| formula | space group | theory | conduction spin splitting coefficient α [eV Å] |
|---|---|---|---|
| Sr8O5(PO4)2 | C2/m | ML-r2SCAN + SOC | 0.0000 |
| Sr2SeF2 | I4/mmm | ML-r2SCAN + SOC | 0.0000 |